Output of a DFT surrogate for known or invented materials:

| crystal | space group | functional | hole eff. mass [m_0] |
|---|---|---|---|
| ordered Cs0.5Li0.5AlCl4 | R-3 | ML-r²SCAN+rVV10 | 8.9 |